Estimated by a model fitted to DFT

Calculations on hexagonal tungsten disulfide (0001) with a B2 PrCd(100) overlayer with ML-predicted r²SCAN+rVV10 (remark: this method failed a lab check: work of separation) yield a work of separation of 1.28 J m⁻².
With ML-predicted r²SCAN+rVV10, we obtain for cubic Mo3Ga(110) with an orthorhombic Pt3Ge2(100) overlayer a work of separation of 4.06 J m⁻².